Surrogate-model predictions for real and hypothetical materials.

## Mo2PSi (Imm2)
ML-r2SCAN results
permittivity at 633 nm (ε1): 12.6

## BaSr3Ti4Ni2Pd3 (P-31m)
ML-r2SCAN results
permittivity at 633 nm (ε1): -0.9

## CrIr2Pd (R-3m)
ML-r2SCAN results
permittivity at 633 nm (ε1): -13.6

## CsAu3In4 (P4/mmm)
ML-r2SCAN results
permittivity at 633 nm (ε1): -13.7